# Neural-network predictions for materials that may not exist

When ZrO2 with a crystalline YZrN2 overlayer is calculated with ML-DFT (r2SCAN) (remark: a learned potential made the glass; this method failed a lab check), the effective work function is 3.41 eV.
When HfO2 with a SrHf overlayer is calculated with ML-DFT (r2SCAN) (remark: a learned potential made the glass; this method failed a lab check), the effective work function is 3.26 eV.
We ran ML-DFT (r2SCAN) on Al2O3 with a crystalline Hf3TaN4 overlayer (remark: a learned potential made the glass; this method failed a lab check) and found that its effective work function is 4.93 eV.
When Al2O3 with a crystalline Ag3Nb overlayer is calculated with ML-DFT (r2SCAN) (remark: a learned potential made the glass; this method failed a lab check), the effective work function is 4.18 eV.
We ran ML-DFT (r2SCAN) on crystalline MoNi on amorphous HfO2 (remark: a learned potential made the glass; this method failed a lab check) and found that its effective work function is 4.24 eV.
When ZrO2 with a crystalline Ti3Mo overlayer is calculated with ML-DFT (r2SCAN) (remark: a learned potential made the glass; this method failed a lab check), the effective work function is 3.60 eV.
We ran ML-DFT (r2SCAN) on CoCr on amorphous Al2O3 with 4.5 O/nm² between them (remark: a learned potential made the glass; this method failed a lab check) and found that its effective work function is 4.90 eV.
When Al2O3 with a Pb3Bi overlayer is calculated with ML-DFT (r2SCAN) (remark: a learned potential made the glass; this method failed a lab check), the effective work function is 4.11 eV.
When Al2O3 with a Fe3Sc overlayer, interfacial oxygen 4.5 nm⁻² is calculated with ML-DFT (r2SCAN) (remark: a learned potential made the glass; this method failed a lab check), the effective work function is 3.90 eV.
We ran ML-DFT (r2SCAN) on HfSiO4 with a NiV overlayer (remark: a learned potential made the glass; this method failed a lab check) and found that its effective work function is 4.33 eV.
When Al2O3 with a BiGa overlayer, interfacial oxygen 7 nm⁻² is calculated with ML-DFT (r2SCAN) (remark: a learned potential made the glass; this method failed a lab check), the effective work function is 4.95 eV.
When SiO2 with an Ir3Mo overlayer is calculated with ML-DFT (r2SCAN) (remark: a learned potential made the glass; this method failed a lab check), the effective work function is 4.67 eV.
When HfO2 with an IrHf overlayer is calculated with ML-DFT (r2SCAN) (remark: a learned potential made the glass; this method failed a lab check), the effective work function is 3.73 eV.
We ran ML-DFT (r2SCAN) on ZrO2 with a HfY overlayer, interfacial oxygen 7 nm⁻² (remark: a learned potential made the glass; this method failed a lab check) and found that its effective work function is 3.50 eV.
We ran ML-DFT (r2SCAN) on HfO2 with a TaSi3 overlayer, interfacial oxygen 4.5 nm⁻² (remark: a learned potential made the glass; this method failed a lab check) and found that its effective work function is 3.94 eV.
We ran ML-DFT (r2SCAN) on HfO2 with a largely disordered Al3Lu overlayer (remark: a learned potential made the glass; this method failed a lab check) and found that its effective work function is 3.49 eV.